junction between Al0.1875Ga0.8125As0.4375P0.5625 and In0.3125Ga0.6875As0.9375P0.0625, pseudomorphic on In0.3125Al0.6875P(001) by ML-HSE06 + spin-orbit coupling (remark: this method failed a lab check) → valence band offset ΔE_v (positive if lower in the second layer) -0.48 eV